NaLiZnGa2Te5 (space group P212121, No. 19) | ML-r²SCAN | r2SCAN high-frequency relative permittivity 7.17
BeHg4GeSe6 (space group Cmcm, No. 63) | ML-HSE | ε_∞ 8.9
Na4Cu2O3 (space group Cmcm, No. 63) | ML-HSE | ε_∞ 3.29
Al6SnPt2PbO12 (space group Pmmm, No. 47) | ML-HSE | ε_∞ 4.79
Tb2Cd(SO4)2(TeO3)2 (space group P-1, No. 2) | ML-r2SCAN+U and HSE06 | ε_∞ 3.18
Ce7ZrO16 (space group Fm-3m, No. 225) | ML-HSE | ε_∞ 5.62
Na3YBi2S6 (space group C2/m, No. 12) | ML-r²SCAN | r2SCAN high-frequency relative permittivity 6.64
Zn4SSe3 (space group P-43m, No. 215) | ML-HSE | ε_∞ 5.84
CoGeAsO6 (space group C2/c, No. 15) | ML-r2SCAN+U and HSE06 | ε_∞ 4.99
Sr2In2O5 (space group C2/m, No. 12) | ML-r²SCAN | ε_∞ 3.94
AgBeGaTe3 (space group Cm, No. 8) | ML-HSE06, on the structure from r2SCAN+rVV10 | HSE06 electronic dielectric constant 8.2
Y2InMoO6 (space group P21/c) | ML-HSE06, on the structure from r2SCAN+U | ε_∞ 4.47
SrHf3Ti3S13 (space group P4/mmm, No. 123) | ML-HSE | ε_∞ 8.3
BaCu2GeSe4 (space group I222, No. 23) | ML-r2SCAN and r2SCAN+rVV10 | ε_∞ 7.16
Sr3CoO4 (space group Pc, No. 7) | ML-HSE | ε_∞ 3.64
CaBa3Te4 (space group Pm, No. 6) | ML-r2SCAN and r2SCAN+rVV10 | ε_∞ 5.58
ScVF6 (space group Fm-3m, No. 225) | ML-PBEsol+U | ε_∞ 2.31
Sr4Ta2O9 (space group P-3c1) | ML-r²SCAN | ε_∞ 3.53
Al2Si2S7 (space group C2/m, No. 12) | ML-HSE | ε_∞ 5.11
KLi2As2H3O8 (space group P63, No. 173) | ML-r²SCAN | r2SCAN high-frequency relative permittivity 2.45
La2Bi4O9 (space group C2) | ML-r²SCAN | ε_∞ 5.56
Rb2Ni3Sb2Se6S10 (space group P21/m, No. 11) | ML-HSE | ε_∞ 6.17
LiP3O8 (space group C2/c, No. 15) | ML-r²SCAN | ε_∞ 2.55
SrHf2SnS6 (space group Pmn21, No. 31) | ML-HSEsol | ε_∞ 7.83